Machine-learning estimates, not calculations

compound & method & remark & result \\
\hline
cubic HfB12 (100)/cubic Mo (100) stack & ML-estimated r2SCAN+rVV10 & - & work of interfacial separation 5.89 J/m2 \\
P6/mmm TaB2(0001) on Cmc21 Si2N2O(100) & ML-estimated r2SCAN+rVV10 & this method failed a lab check: work of separation & work of interfacial separation 3.55 J/m2 \\
cubic TiIr3 (110)/tetragonal Bi2O2Se (101) stack & ML-estimated r2SCAN+rVV10 & this method failed a lab check: work of separation & work of interfacial separation 2.44 J/m2 \\
Fd-3m Si(100) on P-3m1 BaMg2As2(0001) & ML-estimated r2SCAN+rVV10 & - & work of interfacial separation 1.25 J/m2 \\
tetragonal Ba2Nb5O9 (001)/orthorhombic In4Se3 (010) stack & ML-estimated r2SCAN+rVV10 & this method failed a lab check: work of separation & work of interfacial separation 0.58 J/m2 \\
Pnma SrZrO3(010) on Pna21 BiInO3(110) & ML-estimated r2SCAN+rVV10 & - & work of interfacial separation 1.47 J/m2 \\
film of Y (0001) on Ta-ended tungsten carbide-type TaN (10−12) & ML-estimated r2SCAN+rVV10 & this method has passed no lab check, and failed one on pairs that react & work of separation (WoS) 2.81 J/m2 \\
cubic RuSe2 (100)/cubic SrZrO3 (100) stack & ML-estimated r2SCAN+rVV10 & - & work of interfacial separation 0.73 J/m2 \\
film of Pt3Sn (111) on Ti-ended PbTiO3 (100) & ML-estimated r2SCAN+rVV10 & this method failed a lab check: a work of adhesion's change between two substrates & work of separation (WoS) 1.1 J/m2 \\
C2/m TaAs2(20-1) on P6/mmm YbSi2(11-21) & ML-estimated r2SCAN+rVV10 & - & work of interfacial separation 1.63 J/m2 \\
tetragonal Zr5Te4 (110)/orthorhombic NiSb2 (010) stack & ML-estimated r2SCAN+rVV10 & - & work of interfacial separation 1 J/m2 \\
tetragonal ZnIn2Te4 (100)/tetragonal InGaAs2 (100) [zincblende (110)] stack & ML-estimated r2SCAN+rVV10 & - & work of interfacial separation 0.53 J/m2 \\
Fm-3m TbTe(100) on I4/m Ti4O5(100) & ML-estimated r2SCAN+rVV10 & - & work of interfacial separation 1.57 J/m2 \\
tetragonal Ta2Se (001)/cubic Rb2TeCl6 (100) stack & ML-estimated r2SCAN+rVV10 & this method failed a lab check: work of separation & work of interfacial separation 0.19 J/m2 \\
cubic HfC (100)/cubic Mg2Sn (110) stack & ML-estimated r2SCAN+rVV10 & this method failed a lab check: work of separation & work of interfacial separation 1.36 J/m2 \\
Fd-3m NdPt2(110) on Fd-3m La2Hf2O7(110) & ML-estimated r2SCAN+rVV10 & this method failed a lab check: work of separation & work of interfacial separation 1.33 J/m2 \\
tetragonal CaWO4 (001)/tetragonal Ba2SnO4 (001) stack & ML-estimated r2SCAN+rVV10 & - & work of interfacial separation 0.48 J/m2 \\
P-3m1 Ni2In3(10-10) on R3m ZrCl2(0001) & ML-estimated r2SCAN+rVV10 & this method failed a lab check: work of separation & work of interfacial separation 0.28 J/m2 \\
P21/c Ca3WO6(010) on Fd-3m MgAl2O4(110) & ML-estimated r2SCAN+rVV10 & - & work of interfacial separation 2.64 J/m2 \\
rhombohedral SrCN2 (11-20)/trigonal HfSe2 (0001) stack & ML-estimated r2SCAN+rVV10 & - & work of interfacial separation 0.39 J/m2 \\
P63/mmc Hf(0001) on Im-3m K(111) & ML-estimated r2SCAN+rVV10 & - & work of interfacial separation 0.97 J/m2 \\
Pnma MoGe2(001) on Pm-3m FeCo(110) & ML-estimated r2SCAN+rVV10 & - & work of interfacial separation 3.61 J/m2 \\
P-3m1 CaMg2N2(0001) on Fm-3m HgF2(111) & ML-estimated r2SCAN+rVV10 & - & work of interfacial separation 2.26 J/m2 \\
tetragonal CuInS2 (110)/orthorhombic YScO3 (100) stack & ML-estimated r2SCAN+rVV10 & - & work of interfacial separation 1.18 J/m2 \\